{"compound": "a-Si0.78Sc0.22O0.95N0.63", "method": "ML-HSE06", "remark": "a learned potential made the glass", "estimated bandgap energy with band tails included [eV]": 4.2}
{"compound": "amorphous Ge54Ga5Si31Te10", "method": "ML-HSE06", "remark": "a learned potential made the glass", "estimated band gap E_g excluding band-tail states [eV]": 1.7}
{"compound": "amorphous Si54La32Y14 oxide", "method": "ML-r²SCAN", "remark": "a learned potential made the glass", "estimated bandgap energy with band tails included [eV]": 4.6}
{"compound": "a-Ga15Ge22Se63 (at.%)", "method": "ML-r2SCAN+D3", "remark": "a learned potential made the glass", "estimated band gap E_g excluding band-tail states [eV]": 1.7}